Machine-learning estimates, not calculations

I-42m V3S(110) on Pm-3m LuPd(100)
functional: estimated r2SCAN+rVV10
interfacial work of separation: 2.75 J m⁻²

cubic Si(110) on top of tetragonal ZnSiAs2(110)
functional: estimated r2SCAN+rVV10
interfacial work of separation: 2.52 J m⁻²